Machine-learning estimates, not calculations

When substitutional phosphorus on the oxygen sublattice paired with an extra, interstitial oxygen atom in monoclinic HfO2 is calculated with surrogate HSE06, the Fermi-level-dependent binding energy at mid-gap is 2.78 eV.

We ran estimated HSE06 on an extra, interstitial Mn atom beside a Li atom occupying a Ga site in wurtzite GaN (P63mc) and found that its binding energy, neutral complex from neutral partners is 5.58 eV.